Machine-learning estimates, not calculations

According to surrogate HSE06, F on O's site next to Li on Sn's site in litharge-type SnO has a binding energy (positive if they attract) (between neutral defects) of 1.12 eV.
At the ML-estimated HSE06 level, the Ag_Zr-Co_i complex in monoclinic ZrO2 (space group P21/c) shows a binding energy (positive if they attract) (Ag_Zr(-2) + Co_i(+2) → Ag_Zr–Co_i(0)) of 2.12 eV.
At the ML-estimated HSE06 level, a single Cu interstitial next to one N atom in an interstitial position in silicon shows a binding energy of the complex formed via Cu_i(+1) + N_i(-1) → Cu_i–N_i(0) of 1.48 eV.
According to estimated HSE06, As on O's site next to Mn on Zn's site in wurtzite ZnO has a pair binding energy for a Fermi level at the conduction band's bottom of 0.39 eV.
According to surrogate HSE06, Hf on Al's site next to Nb on Al's site in corundum (Al2O3) has an energy gain upon Hf_Al(0) + Nb_Al(-1) → Hf_Al–Nb_Al(-1) of 1.84 eV.
According to ML-HSE06, a complex of a La_Hf substitution and a P_Hf substitution in monoclinic HfO2 has a binding energy of the complex formed via La_Hf(-1) + P_Hf(+1) → La_Hf–P_Hf(0) of 0.92 eV.
According to ML-estimated HSE06, substitutional Ba on the Ge sublattice next to the Ge vacancy in zinc-blende SiGe (an ordered alloy) has a complex binding energy with E_F at the valence band's top of 2.21 eV.
At the ML-predicted HSE06 level, F on the Si sublattice immediately neighbouring substitutional F on the C site in 4H-SiC shows a binding energy evaluated at mid-gap of 3.38 eV.
At the surrogate HSE06 level, a complex of a single Ga vacancy and the Br-on-N substitution at nearest-neighbour separation in wurtzite GaN shows an association energy for Br_N(+2) + v_Ga(-2) → Br_N–v_Ga(0) of 4.21 eV.
According to ML-estimated HSE06, substitutional Mg on the Hf site immediately neighbouring Sb occupying one Hf site in HfZrO4 (space group Pc) (an ordered alloy) has a binding energy (positive if they attract) (Fermi level at mid-gap) of 0.49 eV.
At the ML-predicted HSE06 level, the B_Mo-Cl_i pair in molybdenite (MoS2) (space group P63/mmc) shows a binding energy (positive if they attract) (Fermi level at the valence band's top) of 1.38 eV.
According to surrogate HSE06, a complex of a C_Al substitution and substitutional I on the N sublattice in wurtzite AlN (space group P63mc) has a fixed-charge binding energy for C_Al(-1) + I_N(0) → C_Al–I_N(-1) of 4.31 eV.